Approximate values: calculated results with some random noise added.

In the case of the (C_O + H_i) complex in beta-Ga2O3, the metastable acceptor ionization energy (0/1−) from approximate DFT-r2SCAN is 2.13 eV.
The change in electron Schottky barrier height obtained with approximate r²SCAN (VASP, relaxed) for substitutional gallium on silicon site 2 of atomic plane 1, surrounded by 1 Ti, 1 Ge and 3 Si, in wide sample 9 of an amorphous Ti0.50(Si,Ge)0.50 contact to Si0.5Ge0.5 is -0.02 eV.
Density functional theory with approximate r²SCAN+rVV10 with HSE06 band edges puts the Ec(RuSi) - Ec(ZnSe) for a cubic RuSi (110)/cubic ZnSe (110) junction at about -0.5 eV.
Q: What is the approximate DFT-HSE06 interface segregation energy with respect to a bulk-like site in GaN for beryllium substituted for gallium or indium at the interface between In0.25Ga0.75N and the GaN(0001) substrate (2.85 x 10^14 cm^-2)? A: -0.2 eV.
Next is Pnma LaYO3(100) on Pm-3m ScF3(110), where approximate r²SCAN+rVV10 puts the interfacial work of separation at about 2.3 J/m².
Density functional theory with approximate r²SCAN+rVV10 with HSE06 band edges puts the Ev(CdSe) - Ev(Ba4Sb2O) for a hexagonal CdSe (11-20)/tetragonal Ba4Sb2O (101) junction at about -1.5 eV.
